{"formula": "hexagonal zirconium", "sg": "P6/mmm, no. 191", "case": "Mn as a dilute alloying solute", "xc": "ML-r2SCAN", "enthalpy of solution from the pure element [eV]": 0.37}
{"formula": "orthorhombic Ga2LaPd5", "sg": "Immm, no. 71", "case": "one gallium and one palladium atom with their lattice sites swapped, charge: 0", "xc": "ML-r2SCAN", "energy cost of swapping two nearby atoms [eV]": 1.07}
{"formula": "hexagonal ruthenium metal", "sg": "P6_3/mmc, no. 194", "case": "Ge as a dilute alloying solute", "xc": "ML-r2SCAN", "enthalpy of solution from the pure element [eV]": 0.22}
{"formula": "ZnZrF6", "sg": "R-3", "xc": "ML-r2SCAN+rVV10", "formation energy [eV/atom]": -3.51}
{"formula": "P4/nmm HfSiS(001) on I-42m V3S(110)", "xc": "ML-r2SCAN+rVV10", "remark": "this method failed a lab check", "work of separation (WoS) [J/m^2]": 1.48}
{"formula": "orthorhombic As3Dy7Li4Se8(0 0 1)", "sg": "Pnma, no. 62", "xc": "ML-r2SCAN", "remark": "4f levels left out", "ionization energy [eV]": 4.92}
{"formula": "CaCl2", "sg": "Pnma", "case": "(001) surface, from the bulk band edges", "xc": "ML-HSE06", "ionization energy [eV]": 8.30}
{"formula": "amorphous Te13Nb13Se74", "xc": "ML-r2SCAN+rVV10", "remark": "a learned potential made the glass", "Young modulus [GPa]": 17.4}
{"formula": "monoclinic BiMo3O28Pa7", "sg": "C2, no. 5", "case": "one bismuth and one protactinium atom with their lattice sites swapped, charge: 0", "xc": "ML-r2SCAN", "energy cost of swapping two nearby atoms [eV]": 0.96}
{"formula": "orthorhombic SeSnTe3Ti2Tl8", "sg": "Amm2, no. 38", "xc": "ML-r2SCAN", "G-modulus [GPa]": 11.7}
{"formula": "hexagonal AlMnU4(0001)", "sg": "P6/mmm, no. 191", "xc": "ML-LDA", "specific surface energy [J/m^2]": 2.25}
{"formula": "tetragonal BaGeO4Sr(0 0 1)", "sg": "P-4m2, no. 115", "case": "from the bulk band edges", "xc": "ML-r2SCAN", "ionization energy [eV]": 4.14}
{"formula": "Ba4Ca2Mn6O12(HfN2)3N2", "sg": "P-1", "xc": "ML-PBE0", "remark": "without LO-TO splitting", "highest optical phonon frequency at Γ [cm-1]": 891}
{"formula": "a-Nb2O5-HfO2 (molar ratio 38.9:61.1)", "xc": "ML-r2SCAN", "remark": "a learned potential made the glass", "static relative permittivity ε_r": 20.3}
{"formula": "tetragonal Na2SnTe4Zn(0 0 1)", "sg": "I-42m, no. 121", "xc": "ML-r2SCAN", "r²SCAN adsorption energy of O [eV]": 1.31}
{"formula": "PaFe2Ga2", "sg": "I4/mmm", "xc": "ML-r2SCAN", "G-modulus [GPa]": 39.8}
{"formula": "tetragonal Al2Ti2Zr(2 0 1)", "sg": "P4/mbm, no. 127", "xc": "ML-r2SCAN", "specific surface energy [J/m^2]": 1.86}
{"formula": "LaZn electrode on Al2O3, with 4.5 interfacial O atoms per nm²", "xc": "ML-r2SCAN", "remark": "a learned potential made the glass; this method failed a lab check", "effective gate work function φ_m,eff [eV]": 3.35}
{"formula": "U2N", "sg": "P-31m", "case": "(11-21) surface", "xc": "an ML model of the study of adsorption in HSE06 (starting from r2SCAN+rVV10's structures)", "NH3 adsorption energy (HSE06) [eV]": -0.89}
{"formula": "amorphous Al58Hf27Sr10B5 oxynitride with 15% N", "xc": "ML-r2SCAN", "remark": "a learned potential made the glass", "static relative permittivity ε_r": 11.9}
{"formula": "a-Sb84As16", "xc": "an ML model of a learned potential", "specific mass [g/cm^3]": 5.77}
{"formula": "hexagonal Al2AsGeK", "sg": "P6_3mc, no. 186", "xc": "ML-r2SCAN+rVV10", "formation energy [eV/atom]": -0.41}
{"formula": "largely disordered Sc3Os electrode on Al2O3", "xc": "ML-r2SCAN", "remark": "a learned potential made the glass", "work of separation W_sep without relaxation [J/m^2]": 4.46}
{"formula": "Fd-3m MgCu2(111) on R-3 ZnPdF6(0001)", "xc": "ML-r2SCAN+rVV10", "remark": "this method failed a lab check", "work of separation (WoS) [J/m^2]": 6.04}